Task: estimate the ML-r2SCAN+rVV10 result for BiGaO$_{3}$(10$\bar{1}$0) surface (space group P6$_{3}$/mmc, #194).
Answer: E$_{vac}$ − E$_{VBM}$ 5.3 eV

Task: estimate the ML-r²SCAN result for Co$_{2}$TaLa (space group P4/mmm, #123).
Answer: modulus of rigidity 49 GPa

Task: estimate the ML-r²SCAN result for TiCo3 (space group P2/m).
Answer: resistivity ρ at 300 K 30 μΩ cm

Task: estimate the ML-HSE06 + spin-orbit coupling result for the GaP/In$_{0.625}$Ga$_{0.375}$As$_{0.5}$Sb$_{0.5}$ interface on a (001) InP substrate (remark: this method failed a lab check).
Answer: conduction band step from GaP to In$_{0.625}$Ga$_{0.375}$As$_{0.5}$Sb$_{0.5}$ -0.1 eV

Q: What does ML-r2SCAN+rVV10 with HSE06 band edges give for a P$\bar{6}$m2 MoP (10$\bar{1}$0)/Fm$\bar{3}$m MgO (100) Schottky contact (remark: this method failed a lab check)?
A: The Schottky barrier Φ$_{n}$ is 4.8 eV.

Task: estimate the ML-HSE06 result for V$_{2}$TiMgBa$_{4}$O$_{12}$ (space group R$\bar{3}$m, #166).
Answer: estimated electronic band gap 3.7 eV

Q: What does ML-r²SCAN give for Au$_{2}$AgCa$_{8}$ (space group Cm, #8)?
A: The modulus of rigidity is 10 GPa.

Q: What does ML-r²SCAN give for a pair of Ni_Mo and Mo_Ni antisite defects in MoNiO$_{4}$ (space group P$\bar{1}$, #2) (charge: 0)?
A: The energy required to interchange two atoms on nearby lattice sites is 3.8 eV.

Task: estimate the ML-HSE06 result for ZnP$_{2}$O$_{4}$ (space group P4$_{2}$/mbc, #135).
Answer: estimated electronic band gap 4.8 eV

Q: What does an ML model of the study of a defect (r2SCAN, against HSE06's band edges) give for interstitial hydrogen ($\mathrm{H_{i}}$) in CdP$_{2}$ (space group P4$_{3}$2$_{1}$2, #96) (remark: further charges may be stable)?
A: The ΔH$_{f}$ of the defect at E$_{F}$ = E$_{VBM}$ + E$_{g}$/2 in its most favorable growth limit is 1.6 eV.

Task: estimate the ML-DD-r2SCANH with spin-orbit coupling result for ScGeSe$_{3}$ (space group R$\bar{3}$, #148).
Answer: estimated electronic band gap 1.9 eV

Task: estimate the ML-r²SCAN result for Si and Ga on each other's sites in SiGa2O4 (space group Pnma) (charge: 0).
Answer: energy required to interchange two atoms on nearby lattice sites 1.3 eV

Q: What does ML-r²SCAN give for CuLaSeTe (space group P4/nmm, #129)?
A: The effective mass (holes) is 0.5 m₀.

Q: What does ML-r2SCANh give for MgCr3O8 (space group C2/m)?
A: The E$_{form}$ is -2.2 eV per atom.

Q: What does ML-r²SCAN give for an isolated Ge impurity in Tc (space group Im$\bar{3}$m, #229)?
A: The enthalpy of solution from the pure element is -0.4 eV.

Q: What does ML-r2SCAN+rVV10 give for Nb (110)/Nb-terminated NbB$_{2}$ (0001) (remark: this method failed a lab check)?
A: The interface separation energy is 5.2 J m-2.